# Machine-learning estimates for possibly hypothetical materials (not simulated directly)

Compound, Space group, Theory, ion-clamped dielectric constant
triclinic K2CaCr2O8·2H2O, P-1, ML-DFT-r2SCAN, 2.83
orthorhombic Cs5SbO, Immm, ML-DFT-HSE06, 5.40